These calculated values have been blurred a little, so none is exact

1. α-quartz O2Si (space group P3221, No. 154), complex formed by a Li interstitial and C incorporated on the O sublattice: approximate HSE06 complex binding energy ((C_O–Li_i)⁰ from C_O⁻ + Li_i⁺, positive means attraction) 1.68 eV